Output of a DFT surrogate for possibly hypothetical materials (not calculations)

With an ML model of a learned potential, we obtain for As23Sb24Se53 glass a density ρ of 4.8 g/cm³.
Calculations on Si0.73Mg0.27O1.73 glass with an ML model of a learned potential yield a density ρ of 2.4 g/cm³.